# Output of a DFT surrogate for possibly hypothetical materials (not first-principles results)

crystal, space group, method, surface energy [J/m2]
Ag₂Mo₃Se₄(101) surface, P-1, ML-r²SCAN, 0.33
Ba₂Pr₃As(110) surface, Fmmm, ML-r2SCAN+rVV10, 0.58